Predictions of a model fitted to DFT (not simulated directly):

ML-r²SCAN gives rhombohedral Ga<sub>2</sub>In<sub>2</sub>Mg<sub>5</sub>Sr<sub>4</sub> in R-3m a N(E<sub>F</sub>) of 0.51 per eV per atom. ML-r²SCAN predicts that orthorhombic Al<sub>2</sub>B<sub>8</sub>Mg<sub>2</sub>Sc<sub>2</sub>Zr<sub>3</sub> in Pmmm has a N(E<sub>F</sub>) of 0.26 per eV per atom. ML-r²SCAN predicts that Ca3PtAl3 in C2/m has a N(E<sub>F</sub>) of 0.57 per eV per atom. ML-r²SCAN predicts that orthorhombic Ba<sub>3</sub>In<sub>2</sub>Mg<sub>7</sub> in Imm2 has a N(E<sub>F</sub>) of 0.6 per eV per atom.